Machine-learning estimates, not calculations

When the arsenic–niobium complex (As_Hf–Nb_Hf) in ferroelectric orthorhombic HfO2 is calculated with ML-HSE06, the E_bind for neutral defects (energy cost of separating the pair) is 1.16 eV.
When the carbon interstitial adjacent to the vanadium interstitial in Si is calculated with ML-predicted HSE06, the E_bind for C_i^{-} + vanadium_i^{0} → (C_i–vanadium_i)^{-} (energy cost of separating the pair) is 2.24 eV.
When the carbon–nitrogen complex (C_Al–N_i) in sapphire (Al2O3) is calculated with surrogate HSE06, the E_bind for C_Al^{3-} + N_i^{-} → (C_Al–N_i)^{4-} (energy cost of separating the pair) is 0.95 eV.